Properties predicted by machine learning (not first-principles results):

When Fe1 Ir3 Ni4 in I4/mmm, #139 is calculated with ML-r²SCAN, the states at the Fermi level is 0.85 per eV per atom.
When Ga1 Mg1 Pt1 Rh1 in P4mm, #99 is calculated with ML-r²SCAN, the states at the Fermi level is 0.294 per eV per atom.
When Hg2 Ir3 La7 Ni3 Sn9 in F-43m, #216 is calculated with ML-r²SCAN, the states at the Fermi level is 0.658 per eV per atom.
We ran ML-r²SCAN on Ce6 Sr7 in R-3m, #166 and found that its states at the Fermi level is 0.98 per eV per atom.
We ran ML-r²SCAN on Ca6 Co7 in R-3m, #166 and found that its states at the Fermi level is 0.509 per eV per atom.
We ran ML-r²SCAN on Hf2 Ir2 Sn1 in P4/mbm, #127 and found that its states at the Fermi level is 0.193 per eV per atom.
When Bi12 La8 Mg12 N7 in P-3m1, #164 is calculated with ML-r²SCAN+rVV10, the states at the Fermi level is 0.243 per eV per atom.
When Ba1 Pt1 Sn2 in Cmcm, #63 is calculated with ML-r²SCAN, the states at the Fermi level is 0.411 per eV per atom.
When Ca3 Fe3 P3 S2 Zn1 in P2/m, #10 is calculated with ML-r²SCAN+rVV10, the states at the Fermi level is 0.235 per eV per atom.
When Nb2 Sc1 Te4 in C2/m, #12 is calculated with ML-r²SCAN, the states at the Fermi level is 0.379 per eV per atom.
When Ag4 Au8 Sb1 in Pmm2, #25 is calculated with ML-r²SCAN, the states at the Fermi level is 0.277 per eV per atom.
We ran ML-r²SCAN on Ga1 La4 Pd3 in Pmm2, #25 and found that its states at the Fermi level is 0.74 per eV per atom.
When Mg6Ag3Ga in P21/m is calculated with ML-r²SCAN, the states at the Fermi level is 0.283 per eV per atom.
We ran ML-r²SCAN on Sm9Ga14Si6B42 in Pmm2 and found that its states at the Fermi level is 0.107 per eV per atom.
We ran ML-r²SCAN+rVV10 on Bi1 Cu2 Sb1 Sr1 in P4/nmm, #129 and found that its states at the Fermi level is 0.277 per eV per atom.
We ran ML-r²SCAN on Mn1 Ni1 Rh1 in Imm2, #44 and found that its states at the Fermi level is 0.80 per eV per atom.